Learned estimates of DFT results for materials that may not exist (not calculations)

Au(111) on MgAl2O4(001) (spinel type)
functional: ML-r2SCAN+rVV10 with HSE06 band edges
electron injection barrier: 4.01 eV